Surrogate-model predictions for real and hypothetical materials

We ran ML-DFT (r2SCAN) on a neutral vacant O site in O₂₁Sb₆Y₇ (R3̄) and found that its vacancy-induced change in total magnetic moment is -0.004 μB.